Estimated by a model fitted to DFT

At the ML-r²SCAN+rVV10 level, the niobium(110)/tin dioxide (110) interface (remark: this method failed a lab check: work of separation) shows an interfacial work of separation of 3.21 J/m².

According to ML-r²SCAN+rVV10, the hafnium tritelluride (001)/PmPo(100) interface has an interfacial work of separation of 0.9 J/m².

According to ML-r²SCAN+rVV10, the thallium iodide (010)/dicalcium stannide (100) interface has an interfacial work of separation of 0.77 J/m².

At the ML-r²SCAN+rVV10 level, P-3m1 Nd2O3(0001) on I-42d ZnCN2(110) shows an interfacial work of separation of 0.93 J/m².

At the ML-r²SCAN+rVV10 level, the ditungsten carbide (101)/palladium monotelluride (0001) interface shows an interfacial work of separation of 3.54 J/m².

According to ML-r²SCAN+rVV10, Fm-3m ThN(100) on Pm-3m YAg(111) has an interfacial work of separation of 1.88 J/m².

According to ML-r²SCAN+rVV10, the Ta2Se3(10-1)/copper germanium selenide (010) interface (remark: this method failed a lab check: work of separation) has an interfacial work of separation of 0.43 J/m².

According to ML-r²SCAN+rVV10, the Ti3B4(001)/scandium vanadate (100) interface (remark: this method failed a lab check: work of separation) has an interfacial work of separation of 2.25 J/m².

At the ML-r²SCAN+rVV10 level, P63/mmc MoSe2(0001) on P42/ncm AuBr(001) shows an interfacial work of separation of 0.23 J/m².

According to ML-r²SCAN+rVV10, Pm-3m ZrRu(110) on Pm-3m Ni3Si(110) has an interfacial work of separation of 4.34 J/m².

At the ML-r²SCAN+rVV10 level, Pm-3n V3Sn(100) on Pnnm Ti2Se(100) shows an interfacial work of separation of 3.08 J/m².

According to ML-r²SCAN+rVV10, the HfW2(111)/bismuth(01-12) interface has an interfacial work of separation of 3.15 J/m².

At the ML-r²SCAN+rVV10 level, P21/m Pt6Si5(001) on Pm-3m ZrRh3(110) shows an interfacial work of separation of 4.63 J/m².

According to ML-r²SCAN+rVV10, I-42d AgGaSe2(101) on Cmce Ba2PdF6(100) has an interfacial work of separation of 0.66 J/m².

According to ML-r²SCAN+rVV10, the Ta3Al2C(100)/Ti3B4(001) interface has an interfacial work of separation of 4.76 J/m².

At the ML-r²SCAN+rVV10 level, the Hf2Ge(101)/Y2BiO2(103) interface shows an interfacial work of separation of 1.73 J/m².

According to ML-r²SCAN+rVV10, the YPd3(100)/cadmium telluride (100) interface (remark: this method failed a lab check: work of separation) has an interfacial work of separation of 1.55 J/m².

At the ML-r²SCAN+rVV10 level, the chromium(100)/Ba3Nb2O8(0001) interface (remark: this method failed a lab check: work of separation) shows an interfacial work of separation of 0.46 J/m².

According to ML-r²SCAN+rVV10, the NbIr(110)/iron palladium (101) interface has an interfacial work of separation of 4.08 J/m².

At the ML-r²SCAN+rVV10 level, the Ag3Sn(001)/HoTl(100) interface shows an interfacial work of separation of 2.3 J/m².

According to ML-r²SCAN+rVV10, the copper(110)/SrSn(001) interface has an interfacial work of separation of 1.76 J/m².

At the ML-r²SCAN+rVV10 level, the zirconium monosilicide (001)/hexagonal lanthanum(0001) interface shows an interfacial work of separation of 2.49 J/m².

At the ML-r²SCAN+rVV10 level, the Nb2Se(001)/indium(101) interface shows an interfacial work of separation of 1.08 J/m².

According to ML-r²SCAN+rVV10, the cobalt monogermanide (100)/rubidium hexachlorostannate (100) interface (remark: this method failed a lab check: work of separation) has an interfacial work of separation of 0.26 J/m².

According to ML-r²SCAN+rVV10, the Re-terminated rhenium diboride (0001)/tungsten(110) interface (remark: this method has passed no lab check, and failed one on pairs that react) has an interfacial work of separation of 6.91 J/m².

According to ML-r²SCAN+rVV10, the PtSb(10-10)/palladium monogermanide (101) interface has an interfacial work of separation of 1.55 J/m².

At the ML-r²SCAN+rVV10 level, the NbIr3(100)/SrGa4(112) interface shows an interfacial work of separation of 3.98 J/m².

According to ML-r²SCAN+rVV10, the yttrium antimonide (100)/palladium(100) interface has an interfacial work of separation of 2.89 J/m².

According to ML-r²SCAN+rVV10, the Co2FeSi(111)/PtAl(111) interface has an interfacial work of separation of 4.49 J/m².

According to ML-r²SCAN+rVV10, the yttrium oxyfluoride (0001)/MgBe2N2(0001) interface has an interfacial work of separation of 0.49 J/m².

At the ML-r²SCAN+rVV10 level, Pnma SrNbO3(010) on Fdd2 Y3Ge5(001) shows an interfacial work of separation of 2.06 J/m².

According to ML-r²SCAN+rVV10, Fm-3m Co2MnSi(111) on Cmcm TiSi2(021) has an interfacial work of separation of 4.43 J/m².